A machine-learned model estimated all of the following values to approximate the stated functional; they are not calculations or measurements. Some random noise has been added.

We consider La on Hf's site next to S on O's site in HfO2 (Pca21), for which the ML-estimated HSE06 association energy (neutral pair from neutral constituents, energy released on pairing) is 0.2 eV.
With the ML-estimated HSE06 functional, the binding energy (positive if they attract) (between neutral defects) for Crᵢ–Sᵢ in o-HfO₂ (Pca2₁) works out to 3.75 eV.
For a vacancy of P next to Mg on Ga's site in zinc-blende GaP (F-43m), the complex binding energy (energy cost of separating the pair) for neutral pair from neutral constituents at the ML-estimated HSE06 level of theory is 2.8 eV.
System: a nearest-neighbor Cu_i–Ru_i pair in quartz-type GeO2; functional: ML-estimated HSE06; binding energy (positive if they attract) (between neutral defects): 0.9 eV.
ML-estimated HSE06 puts the binding energy (cost of moving the two defects far apart, all species neutral) for the 1NN complex of Ba on the Te sublattice with Fe occupying one Te site in MoTe2 monolayer at 0.87 eV.
The binding energy (positive if they attract) (between neutral defects) for the (Zn_Si + Al_i) complex in quartz (SiO2) (No. 154), according to ML-estimated HSE06, is 10.0 eV.
We report the ML-estimated HSE06 binding energy (positive if they attract) (between neutral defects) for the complex formed by carbon incorporated on the oxygen sublattice and nitrogen at an interstitial site ($\mathrm{C_{O}}$–$\mathrm{N_{i}}$) in baddeleyite (ZrO$_2$) as 4.7 eV.
We consider interstitial S next to interstitial Ti in wurtzite GaN (P63mc), for which the ML-estimated HSE06 binding energy (neutral defects, energy cost of separating the pair) is about 2.83 eV.
The binding energy (positive if they attract) (between neutral defects) obtained with ML-estimated HSE06 for the P_S-O_i associate in 2H-MoS2 (P6_3/mmc) is 1.69 eV.
Density functional theory with ML-estimated HSE06 puts the binding energy (neutral defects, isolated defects minus complex) for a Vac<sub>Zn</sub>-W<sub>i</sub> pair in InGaZnO<sub>4</sub> (indium gallium zinc oxide) (P2/m, compositionally ordered alloy) at about 8.32 eV.
